According to ML-r²SCAN+rVV10 on a learned potential's paths, V migration by the vacancy mechanism in La3VGeSe7 in P63 (charge: 1, path: the easiest) has a migration barrier of 1.41 eV. At the ML-HSE06 on a learned potential's paths level, S$_{i}$ migration in Co$_{2}$W$_{3}$S$_{8}$ in P3$_{1}$21, no. 152 (path: the easiest) shows a migration barrier of 0.58 eV. At the ML-r²SCAN on a learned potential's paths level, As$_{i}$ migration in RuAsP in P2$_{1}$2$_{1}$2$_{1}$, no. 19 (path: the easiest) shows a migration barrier of 0.72 eV. According to ML-r²SCAN on a learned potential's paths, La vacancy diffusion in lanthanum mononitride in P6$_{3}$mc, no. 186 (ion charge: 3, path: the easiest) has a migration barrier of 1.48 eV. According to ML-HSE06 on a learned potential's paths, Ni vacancy diffusion in kieserite-type NiSeO$_{4}$·H$_{2}$O (ion charge: 2, path: the easiest) has a migration barrier of 1.50 eV. According to ML-r²SCAN on a learned potential's paths, Pu vacancy diffusion in Rb$_{2}$BaPu$_{2}$O$_{7}$ in I4/mmm, no. 139 (ion charge: 2, path: the easiest) has a migration barrier of 2.60 eV. At the ML-HSE06 on a learned potential's paths level, O$_{i}$ migration in InMnO$_{3}$ in Pnma, no. 62 (ion charge: -2, path: the easiest) shows a migration barrier of 0.82 eV. According to ML-r²SCAN on a learned potential's paths, S vacancy diffusion in Zn$_{5}$S$_{8}$ in C2/m, no. 12 (ion charge: -2, path: the easiest) has a migration barrier of 0.95 eV. At the ML-r²SCAN on a learned potential's paths level, Ni vacancy diffusion in Ti$_{2}$AlNi in P6$_{3}$/mmc, no. 194 (path: the easiest) shows a migration barrier of 1.57 eV. According to ML-r²SCAN on a learned potential's paths, Ba vacancy diffusion in Ba$_{5}$AlAt$_{5}$ in C2/m, no. 12 (path: the easiest) has a migration barrier of 0.97 eV. According to ML-r²SCAN on a learned potential's paths, O vacancy diffusion in LiLuOSe in P4/nmm, no. 129 (ion charge: -2, path: the easiest) has a migration barrier of 1.23 eV. According to ML-r²SCAN on a learned potential's paths, Cd migration by the vacancy mechanism in SrCdNbOSe2 in P21/m (charge: 1, path: the easiest) has a migration barrier of 0.57 eV. According to ML-r²SCAN on a learned potential's paths, Mg$_{i}$ migration in magnesium selenide in P6$_{3}$mc, no. 186 (ion charge: 2, path: the easiest) has a migration barrier of 0.74 eV. According to ML-r²SCAN on a learned potential's paths, Pt vacancy diffusion in platinum (path: the easiest) has a migration barrier of 1.27 eV. At the ML-HSE06 on a learned potential's paths level, Li vacancy diffusion in LiSrScI$_{6}$ in P321, no. 150 (ion charge: 1, path: the easiest) shows a migration barrier of 0.53 eV. According to ML-r²SCAN on a learned potential's paths, Al$_{i}$ migration in CaAl$_{2}$In$_{2}$ in P-3m1, no. 164 (path: the easiest) has a migration barrier of 0.46 eV. At the ML-r²SCAN on a learned potential's paths level, Hf vacancy diffusion in Hf$_{2}$Na in I4/mmm, no. 139 (path: the easiest) shows a migration barrier of 0.89 eV. At the ML-HSE06 on a learned potential's paths level, Cu$_{i}$ migration in BaYCuSe$_{3}$ in Cmcm, no. 63 (ion charge: 1, path: the easiest) shows a migration barrier of 0.61 eV. At the ML-r²SCAN on a learned potential's paths level, Ge migration by the interstitial mechanism in Pt31GeS32 in Amm2 (charge: 1, path: the easiest) shows a migration barrier of 0.93 eV. At the ML-HSE06 on a learned potential's paths level, O migration by the interstitial mechanism in CaTi2O4 in Cmcm (charge: -2, path: the easiest) shows a migration barrier of 0.34 eV. At the ML-r²SCAN on a learned potential's paths level, S migration by the interstitial mechanism in Rh3Sn2S2 in R-3m (path: the easiest) shows a migration barrier of 0.69 eV. According to ML-r²SCAN on a learned potential's paths, Ca vacancy diffusion in CaSc$_{2}$Se$_{3}$ in Immm, no. 71 (path: the easiest) has a migration barrier of 1.34 eV. According to ML-r²SCAN on a learned potential's paths, Na vacancy diffusion in sodium monoxide in Pn-3m, no. 224 (ion charge: 1, path: the easiest) has a migration barrier of 0.10 eV. At the ML-r²SCAN on a learned potential's paths level, O$_{i}$ migration in TiGe$_{3}$O$_{8}$ in Immm, no. 71 (ion charge: 1, path: the easiest) shows a migration barrier of 0.60 eV.